# Output of a DFT surrogate for real and hypothetical materials

Crystal & Symmetry & Functional & Unscreened plasma frequency [eV] \\
\hline
ErBeCu & No. 189 & ML-DFT (r2SCAN) & 4.2 \\
Ca3Mg4Zn4Ge3 & Pm & ML-DFT (r2SCAN) & 3.1 \\
AuSn2Zn9 & R-3m & ML-DFT (r2SCAN) & 6.2 \\
Ti6FeRu & I4/mmm & ML-DFT (r2SCAN) & 3.2 \\